* Cu5TaO6 in C2/m, (021) facet: ML-r2SCAN+U ionisation energy 5.44 eV
* GaIrO3 in R-3, (0001) facet: ML-DFT-r2SCAN ionisation energy 4.99 eV
* RuTeS in P2_13, (100) facet: ML-DFT-r2SCAN ionisation energy 5.00 eV
* PbMoO4 in I4_1/a, (110) facet: ML-DFT-r2SCAN ionisation energy 7.05 eV
* NaBS2 in I-42d, (110) surface: ML-DFT-r2SCAN ionisation energy 5.51 eV
* BaMgMnPdO6 in R-3m, (11-20) facet: ML-r2SCAN+U ionisation energy 5.76 eV
* RbZnP in P-6m2, (10-10) facet: ML-r2SCAN+rVV10 ionisation energy 2.78 eV
* FeOCl-type HfNCl, (001) facet: ML-DFT-r2SCAN ionisation energy 6.88 eV